Estimates for ideal, clean interfaces

Compound  Theory  Remark  Work of separation W_sep [J m⁻²]
R-3 La4Ti3O12(10-14) on P4/nmm BiOCl(001)  ML-estimated r2SCAN+rVV10  -  0.35
film of CoGe(100) [C2/m] on MgNb2O6(100) [Pbcn]  ML-estimated r2SCAN+rVV10  this method failed a lab check: work of separation  0.82
film of TaB(001) [Cmcm] on Ti2GaC(10-10) [P63/mmc]  ML-estimated r2SCAN+rVV10  -  3.08
film of V3Sn(100) [Pm-3n] on CdCN2(01-12) [R-3m]  ML-estimated r2SCAN+rVV10  this method failed a lab check: work of separation  1.63
film of PtSi(100) [Pnma] on AlAs(100) [F-43m]  ML-estimated r2SCAN+rVV10  this method failed a lab check: work of separation  2.07
N-terminated Ti3AlN(001) covered by Ag(111)  ML-estimated r2SCAN+rVV10  this method has passed no lab check, and failed one on pairs that react  1.96
film of YGe3(010) [Cmcm] on Pt(110) [Fm-3m]  ML-estimated r2SCAN+rVV10  -  5.07
film of W(111) [Im-3m] on SiC(110) [F-43m]  ML-estimated r2SCAN+rVV10  this method failed a lab check: work of separation  3.76
film of CaI2(0001) [P-3m1] on RbLaSe2(11-20) [R-3m]  ML-estimated r2SCAN+rVV10  -  0.23
film of Ni3C(11-23) [R-3c] on CdP2(100) [Pna21]  ML-estimated r2SCAN+rVV10  this method failed a lab check: work of separation  1.92
film of Cu2SnTe3(101) [Imm2] on Cs2PtCl6(111) [Fm-3m]  ML-estimated r2SCAN+rVV10  this method failed a lab check: work of separation  0.37
film of IrO2(100) [P42/mnm] on AlGaAs2(112) [P-4m2] [zincblende (110)]  ML-estimated r2SCAN+rVV10  this method failed a lab check: work of separation  2.11
film of B13C2(0001) [R-3m] on AlInN2(010) [Pmc21] [wurtzite (10-10)]  ML-estimated r2SCAN+rVV10  this method failed a lab check: work of separation  3.16
film of YPt3(100) [Pm-3m] on SiC2N4(100) [Pn-3m]  ML-estimated r2SCAN+rVV10  this method failed a lab check: work of separation  1.83
film of InBi(102) [P4/nmm] on NdPt2(111) [Fd-3m]  ML-estimated r2SCAN+rVV10  -  2.09
film of ZrC(100) [Fm-3m] on YZn(100) [Pm-3m]  ML-estimated r2SCAN+rVV10  -  2.27
R32 Ni3Se2(10-11) on P4/mmm TiAlN2(110) [rock salt (100)]  ML-estimated r2SCAN+rVV10  -  1.41
film of Ru2B3(10-12) [P63/mmc] on Ti2AlN(10-10) [P63/mmc]  ML-estimated r2SCAN+rVV10  -  3.9
Pm-3m ThTe(100) on Pm-3m YMg(110)  ML-estimated r2SCAN+rVV10  -  2.06
Pnma SrNbO3(010) on R32 Ni3S2(10-11)  ML-estimated r2SCAN+rVV10  -  1.93
film of PrHg(110) [Pm-3m] on MgAu(100) [Pm-3m]  ML-estimated r2SCAN+rVV10  -  2.07
film of YbPd(111) [Pm-3m] on CuAu3(100) [Pm-3m]  ML-estimated r2SCAN+rVV10  -  2.97
film of TaSi2(10-10) [P6422] on Hf2Si(211) [I4/mcm]  ML-estimated r2SCAN+rVV10  -  3.61
film of FeNi3(100) [Pm-3m] on NiAs(10-11) [P63/mmc]  ML-estimated r2SCAN+rVV10  -  3.72
Pnma Co2Si(101) on R-3m SrSn2As2(0001)  ML-estimated r2SCAN+rVV10  -  1.89
film of GaAs(100) [F-43m] on Ga2AsP(001) [P-4m2] [zincblende (100)]  ML-estimated r2SCAN+rVV10  -  2.81
film of La2BiO2(103) [I4/mmm] on GdNbO4(010) [C2/c]  ML-estimated r2SCAN+rVV10  this method failed a lab check: work of separation  0.96
film of AuSn4(001) [Ccce] on Ca3SiO(110) [Pnma]  ML-estimated r2SCAN+rVV10  this method failed a lab check: work of separation  1.52
film of MoTe2(0001) [P63/mmc] on AlInAs2(001) [P-4m2] [zincblende (100)]  ML-estimated r2SCAN+rVV10  -  0.35
P6/mmm AlB2(10-12) on I4/mcm KN3(001)  ML-estimated r2SCAN+rVV10  this method failed a lab check: work of separation  1.14
film of In(001) [I4/mmm] on Ti(10-10) [P63/mmc]  ML-estimated r2SCAN+rVV10  -  2.95
MgF2(100) covered by Mg(0001)  ML-estimated r2SCAN+rVV10  this method failed a lab check: a work of adhesion's change between two substrates  0.3